Estimates, from a fitted model

Columns: ML-estimated band gap [electron-volts]; ML-estimated bulk modulus [GPa]
Mg1.5Zn1.5N2 = 2.01 129
LaCuS3 = 1.42 72
WS1.59Se0.41 = 1.99 57
Cs2Sn0.89In0.13I5.87 = 1.20 10.4
K3Ce0.01Nd0.99Sb2O8 = 3.93 65
Sc5V3Cr2Se6O30 = 2.56 50
Ba3In3N5 = 1.29 76
KIn0.84Fe0.16O2 = 2.73 91
C5TlH2S4 = 2.48 12.2
H3Na(MoO4)2 = 4.20 36.6
CsSn0.93Ge0.07Br3 = 1.80 17.5
Al0.01Ga0.99As = 1.44 74
CdIn4Br6 = 2.38 18.9
Ru2Te2O9 = 1.09 92
Cd0.5Zn0.4S0.5Se0.6 = 2.18 56
SrCd3GeTe6 = 1.09 27.9
LuBiO3 = 2.94 87
Gd2ZnP8Cd6Sn = 0.93 66
Ba2CdTeS6 = 2.24 38.6
CrHS2 = 1.65 52
Ca2.77Tb1.23Bi3 = 0.18 42.6
FeYb(BSe3)2 = 1.04 46.9
NiPbS2 = 0.60 50
K3Sm3Mn2Se4S6 = 1.56 38.0